Output of a DFT surrogate for possibly hypothetical materials.

With ML-r2SCAN+rVV10, we obtain for the (100) surface of RbLiHgSe2 (I-4m2) an ionisation energy of 5.04 eV.

With ML-r2SCAN+rVV10, we obtain for CuC$_{10}$N$_{2}$H$_{8}$I$_{2}$Cl$_{2}$ (P$\bar{1}$, triclinic) a conduction-band effective mass of 16.9 m0.